Machine-learning estimates, not calculations

formula	theory	remark	interfacial work of separation [J/m2]
orthorhombic ZrSi (001) on a monoclinic GdNbO₄ (010) substrate	ML-r2SCAN+rVV10	this method failed a lab check: work of separation	1.44
tetragonal Pd₄Se (100) on a cubic ZnAl₂O₄ (110) substrate	ML-r2SCAN+rVV10	this method failed a lab check: work of separation	1.46
cubic LaPb₃ (111) on a monoclinic Ni₃Sn₄ (001) substrate	ML-r2SCAN+rVV10	-	1.46
tetragonal Ti₅Se₄ (110) on a tetragonal Sr₄P₂O (001) substrate	ML-r2SCAN+rVV10	this method failed a lab check: work of separation	0.73
cubic RbAu (110) on a cubic ZnSe (100) substrate	ML-r2SCAN+rVV10	-	0.69
cubic YPd₃ (100) on a hcp Os (0001) substrate	ML-r2SCAN+rVV10	-	3.95
I4/m Ti5Te4(100) on Fddd Sc2S3(001)	ML-r2SCAN+rVV10	this method failed a lab check: work of separation	0.75
cubic Laves phase ZrW₂ (100) on a hexagonal PtSb (101̄0) substrate	ML-r2SCAN+rVV10	-	3.54
hexagonal CuS (0001) on a cubic TmMg (110) substrate	ML-r2SCAN+rVV10	-	3.42
bcc Mo (110) on a cubic YPt₃ (111) substrate	ML-r2SCAN+rVV10	-	4.51
P21/m PbTi3O7(001) on R-3m RbNdO2(0001)	ML-r2SCAN+rVV10	-	1
monoclinic Pt₆Si₅ (001) on an orthorhombic AlGaN₂ (010) [wurtzite (10-10)] substrate	ML-r2SCAN+rVV10	this method failed a lab check: work of separation	2.18
NaCl-type LaBi (100) on a tetragonal BaHfN₂ (001) substrate	ML-r2SCAN+rVV10	this method failed a lab check: work of separation	0.62
Ni (111)/C40-structured TaSi₂ (101̄1) interface	ML-r2SCAN+rVV10	this method has passed no lab check, and failed one on pairs that react	4.19
CuZn (110)/zircon-structured YVO₄ (110) interface	ML-r2SCAN+rVV10	this method failed a lab check: a work of adhesion's change between two substrates	0.57
cubic InAs (110) on an orthorhombic Ag₂SeO₄ (011) substrate	ML-r2SCAN+rVV10	-	0.95
CsCl-type PrHg (110) on a tetragonal Cr₅B₃ (101) substrate	ML-r2SCAN+rVV10	-	3.2
ferroelectric orthorhombic HfO₂ (110) on a rhombohedral InBO₃ (101̄4) substrate	ML-r2SCAN+rVV10	-	2.37
NaCl-type NdTe (100) on a tetragonal MnIr (101) substrate	ML-r2SCAN+rVV10	-	2.29
orthorhombic TiGe₂ (001) on a SiO₂ (101) [I4̄2d] substrate	ML-r2SCAN+rVV10	this method failed a lab check: work of separation	2.06
hexagonal Re (0001) on an orthorhombic ThS₂ (001) substrate	ML-r2SCAN+rVV10	this method failed a lab check: work of separation	2.39
Fm-3m Au(110) on F-43m NdPdBi(110)	ML-r2SCAN+rVV10	this method failed a lab check: work of separation	2.13
cubic ZrRu (100) on a cubic YIr₂ (100) substrate	ML-r2SCAN+rVV10	-	4.6
L12 ScRh₃ (111) on a rhombohedral Ba₂PCl (0001) substrate	ML-r2SCAN+rVV10	this method failed a lab check: work of separation	0.77
rhombohedral LaCuO₃ (011̄2) on a tetragonal Hf₃Ge (110) substrate	ML-r2SCAN+rVV10	-	9.46
P21/c LaVO4(001) on R-3m RbLuO2(10-14)	ML-r2SCAN+rVV10	-	0.87
Ca (001)/molybdenum disilicide-structured MoSi₂ (110) interface	ML-r2SCAN+rVV10	this method has passed no lab check, and failed one on pairs that react	1.95
tetragonal Ti₅Te₄ (110) on a tetragonal MoSi₂ (001) substrate	ML-r2SCAN+rVV10	-	1.4
rhombohedral B₁₃C₂ (0001) on a hexagonal V₂AlC (0001) substrate	ML-r2SCAN+rVV10	-	5.52
tetragonal CoPt (100) on a tetragonal CuBSe₂ (101) substrate	ML-r2SCAN+rVV10	this method failed a lab check: work of separation	2.18
R-3m Bi(0001) on P63/mmc MoTe2(0001)	ML-r2SCAN+rVV10	this method failed a lab check: work of separation	0.35
R3m NiS(11-20) on Cmcm CaTi2O4(021)	ML-r2SCAN+rVV10	-	3.26